# Predictions of a model fitted to DFT for real and hypothetical materials

ML-r2SCAN+rVV10 run on RbCuBr2F [P21/m] finished: c-axis hole effective mass = 3.9 mₑ
ML-r²SCAN run on triclinic BaYMg₅AlSeO₁₂ [P-1] finished: c-axis hole effective mass = 5.3 mₑ
ML-r²SCAN run on tI16-B₂CO finished: c-axis hole effective mass = 0.84 mₑ
ML-r²SCAN run on KB3H8 [Cmcm] finished: c-axis hole effective mass = 2.70 mₑ